# Output of a DFT surrogate for possibly hypothetical materials (not calculations)

Calculations on trigonal Ba6PtAgIn (P312, #149) with ML-r2SCAN yield an interband imaginary permittivity ε″ at 1 eV of 26.0. With ML-r2SCAN, we obtain for orthorhombic TbRhAg (Pnma, #62) an interband imaginary permittivity ε″ at 1 eV of 31.2. With ML-r2SCAN, we obtain for trigonal Ag3TbBi2 (P-3m1, #164) an interband imaginary permittivity ε″ at 1 eV of 22.7. With ML-r2SCAN, we obtain for YRu2Si2 (P4/nmm) an interband imaginary permittivity ε″ at 1 eV of 30.4. With ML-r2SCAN, we obtain for monoclinic Sr3Pt4Zn7 (C2/m, #12) an interband imaginary permittivity ε″ at 1 eV of 39.1. Calculations on monoclinic Ca2YScTe4 (P2/m, #10) with ML-r²SCAN+rVV10 yield an interband imaginary permittivity ε″ at 1 eV of 3.50. With ML-r2SCAN, we obtain for Zr2Ni2Ga3 (C2/m) an interband imaginary permittivity ε″ at 1 eV of 34.8. With ML-r2SCAN, we obtain for orthorhombic Pt4AgAu4 (Cmm2, #35) an interband imaginary permittivity ε″ at 1 eV of 38.7. Calculations on Pt8Cd2Si (C2/m) with ML-r2SCAN yield an interband imaginary permittivity ε″ at 1 eV of 45.5. With ML-r2SCAN, we obtain for monoclinic MgAu8Zn2 (C2/m, #12) an interband imaginary permittivity ε″ at 1 eV of 37.3. Calculations on orthorhombic Ti12V2Ga10Cu2Au (Cmmm, #65) with ML-r2SCAN yield an interband imaginary permittivity ε″ at 1 eV of 35.2. With ML-r2SCAN, we obtain for orthorhombic Y4MgIn3 (Pmm2, #25) an interband imaginary permittivity ε″ at 1 eV of 27.6. Calculations on F2Ag6In (P-3m1) with ML-r2SCAN yield an interband imaginary permittivity ε″ at 1 eV of 20.6. Calculations on La4SbAsS2 (P2/m) with ML-r²SCAN+rVV10 yield an interband imaginary permittivity ε″ at 1 eV of 2.23. With ML-r2SCAN, we obtain for monoclinic Y2Ni2Zn (C2/m, #12) an interband imaginary permittivity ε″ at 1 eV of 37.4. Calculations on orthorhombic LaCuGa4 (Cmcm, #63) with ML-r2SCAN yield an interband imaginary permittivity ε″ at 1 eV of 57. With ML-r2SCAN, we obtain for tetragonal Tm2FeGeC (P4/mmm, #123) an interband imaginary permittivity ε″ at 1 eV of 25.3. With ML-r2SCAN, we obtain for tetragonal NiSn5Au4 (P4/mmm, #123) an interband imaginary permittivity ε″ at 1 eV of 40.1. With ML-r²SCAN+rVV10, we obtain for tetragonal Ba4Sr3YAgAs3F2 (I4/mmm, #139) an interband imaginary permittivity ε″ at 1 eV of 5.8. With ML-r2SCAN, we obtain for tetragonal ZrSc5VMo2Rh4 (P4/mmm, #123) an interband imaginary permittivity ε″ at 1 eV of 47.2. With ML-r2SCAN, we obtain for monoclinic MgPd8Ga2 (C2/m, #12) an interband imaginary permittivity ε″ at 1 eV of 34.6. With ML-r2SCAN, we obtain for CrGa2 (Pmna) an interband imaginary permittivity ε″ at 1 eV of 27.2. With ML-r2SCAN, we obtain for tetragonal AgPd5Au2 (I-4m2, #119) an interband imaginary permittivity ε″ at 1 eV of 38.0. With ML-r2SCAN, we obtain for trigonal V2Mn4Al3 (P-3m1, #164) an interband imaginary permittivity ε″ at 1 eV of 29.4.